Calculated results with some random noise added

## wurtzite GaN [P63mc], C_N-H_i complex
approximate HSE06 results
remark: the host may rearrange around C_N(+3)
equilibrium binding energy at the valence band's top: -0.07 eV

## zinc-blende InP, P vacancy in the first coordination shell of O on the P sublattice
approximate HSE06 results
remark: the host may rearrange around O_P–v_P(+2)
fixed-charge binding energy for O_P(+1) + v_P(+1) → O_P–v_P(+2): 0.38 eV

## sapphire (Al2O3), substitutional Hf on the Al site immediately neighbouring a single Ge atom replacing Al
approximate HSE06 results
binding energy (attraction positive) for Ge_Al(-1) + Hf_Al(0) → Ge_Al–Hf_Al(-1): 1.37 eV

## MgO [Fm-3m], Ti_Mg-V_O pair
approximate HSE06 results
binding energy of the complex formed via Ti_Mg(0) + v_O(0) + e⁻ → Ti_Mg–v_O(-1): 1.25 eV

## β-Si3N4, substitutional Mg on the Si site directly beside the Ti-on-Si substitution
approximate HSE06 results
remark: some electrons of Mg_Si–Ti_Si(-3) may be the host's own
fixed-charge binding energy (q = -3): -1.45 eV

## zinc-blende GaAs, vacant As site directly beside a vacancy on the Ga sublattice
approximate HSE06 results
remark: v_As can rearrange into a lower defect; v_Ga can rearrange into a lower defect
stabilization energy of the pair in v_As(+1) + v_Ga(0) → v_As–v_Ga(+1): 2.39 eV

## bulk 2H-WSe2, single P atom replacing Se as a nearest neighbour of Ta occupying one W site
approximate HSE06 results
Fermi-level-dependent binding energy at the valence band's top: -0.08 eV

## zinc-blende GaSb, single Ga atom replacing Sb next to Ga at a site normally held by Sb
approximate HSE06 results
remark: Ga_Sb(-1) may not be converged
complex binding energy for total charge -2: 0.47 eV

## monoclinic HfO2 [P21/c], complex of F at an O site and substitutional Ti on the Hf sublattice
approximate HSE06 results
energy lowering upon pairing, F_O(+1) + Ti_Hf(-1) → F_O–Ti_Hf(0): 0.47 eV

## bixbyite In2O3 [Ia-3], complex of H at an interstitial site and an interstitial O atom at nearest-neighbour separation
approximate HSE06 results
binding energy (positive if they attract) (H_i(+1) + O_i(-2) → H_i–O_i(-1)): 1.37 eV

## monoclinic ZrO2, interstitial hydrogen beside aluminum in place of one zirconium atom
approximate HSE06 results
remark: the host may rearrange around Al_Zr–H_i(+2); the host may rearrange around Al_Zr(+1)
association energy for Al_Zr(+1) + H_i(+1) → Al_Zr–H_i(+2): -0.31 eV

## alpha-quartz SiO2 [P3221], N on O's site next to N on O's site
approximate HSE06 results
remark: the host may rearrange around N_O–N_O(+3); N_O–N_O(+3) may not be converged
complex binding energy for total charge +3: 2.51 eV